About these data: all values are estimated by a machine-learned model of the named method and are neither calculated nor measured. Some random noise has been added.

When a complex of F at a site normally held by S and Sb substituting for S at nearest-neighbour separation in bulk 2H-MoS2 is treated with ML-HSE06, the binding energy (separated minus paired, all defects neutral) is about 0.9 eV.
The predicted defect binding energy (pair and separate parts all uncharged, positive means bound) for the nearest-neighbour configuration of Na at an interstitial site and an extra Nb atom between lattice sites in La2O3, using ML-HSE06, is 1.0 eV.
The entry for Al occupying one Mo site adjacent to a vacancy on the Se sublattice in monolayer MoSe2 (remark: all defects neutral) records the ML-HSE06 pair binding energy as 1.9 eV.
Going by ML-HSE06, the pair binding energy for Cd at a site normally held by Al in the first coordination shell of the La vacancy in rhombohedral LaAlO3 (remark: all defects neutral) should be -0.6 eV.
The entry for a pair of adjacent defects in ZrO2 (P21/c) comprising Na at a site normally held by Zr and an interstitial Cl atom records the ML-HSE06 defect-pair binding energy (all species neutral, positive for attraction) as 2.28 eV.
With exchange and correlation described by ML-HSE06, the pair stabilization energy (energy saved by combining two neutral defects into a neutral complex) for N substituting for O adjacent to Mn at a site normally held by Sc in Sc2O3 is 1.5 eV.
The predicted neutral binding energy (referenced to the two isolated neutral defects, positive if pairing is favoured) for a complex of B at an interstitial site and the Al_Sn substitutional defect at nearest-neighbour separation in litharge-type SnO, using ML-HSE06, is -0.43 eV.
[ML-HSE06] The binding energy (separated minus paired, all defects neutral) for polar orthorhombic HfO2 with substitutional Se on the O site sitting right next to a single Mo atom replacing Hf is 1.5 eV.
Estimated binding energy (neutral pair relative to its separate neutral parts, positive if bound) for a defect pair in LaAlO3 with the vanadium-on-Al substitution next to B on the La sublattice (ML-HSE06): 0.5 eV.
Applied to a defect pair in monolayer WSe2 with a single Cr adatom next to an adsorbed Co atom, ML-HSE06 gives the binding energy (cost of moving the two defects far apart, all species neutral) as 2.1 eV.
The table lists the ML-HSE06 neutral-pair binding energy for a defect pair in zinc-blende GaP with the Cr interstitial next to an interstitial Co atom as 1.2 eV.
